Neural-network predictions for materials that may not exist (not calculations):

## Sr(111) on Sc2Si2O7(111) (thortveitite structure)
ML-r2SCAN+rVV10 with HSE06 band edges results
n-type barrier height: 1.16 eV

## CdZnTe2 (001)–HfGa2 interface
ML-DFT-r2SCAN results
γ_int: 0.74 J/m²